Neural-network predictions for possibly hypothetical materials (not calculations)

ML-r2SCAN, without spin-orbit coupling, over all directions run on ThTe₂ (thorium ditelluride) (P6₄22) finished: CBM effective mass = 0.6 mₑ
ML-DFT (r2SCAN) run on La₇GdO₁₂(101) surface (C2/c) finished: ionization energy = 4.9 eV
ML-hybrid DFT (HSE06) run on Na₂Ge(AsO₄)₂·2H₂O (P1̄) finished: predicted band gap = 5.4 eV
ML-r2SCAN+rVV10 run on LaNd₃SbAs₃S₁₂ (Pca2₁), paired Sb-on-La and La-on-Sb antisites, charge: 0 finished: energy cost of swapping two nearby atoms = 0.6 eV